| Formula | Theory | Remark | Barrier height ΦBn [eV] |
|---|---|---|---|
| Sr5Si3 deposited on 3C-SiC(110) | ML-r2SCAN with HSE06 band edges | this method failed a lab check | 0.61 |